Machine-learning estimates, not calculations

alpha-aluminium oxide, defect pair of a Re-on-Al substitution and a Sn-on-Al substitution | ML-HSE (remark: shallow levels aren't counted) | triple donor level (3+/2+) above E_v: 2.5 eV
monoclinic hafnium dioxide, defect pair of a Ni-on-Hf substitution and a Sn-on-Hf substitution | estimated HSE (remark: shallow levels aren't counted) | transition level (2-/4-) above E_v: 4.8 eV
4H-silicon carbide in P6_3mc, migration of the Cr_C–V_C pair, charge state +1 | ML-predicted r²SCAN | migration barrier: 4.93 eV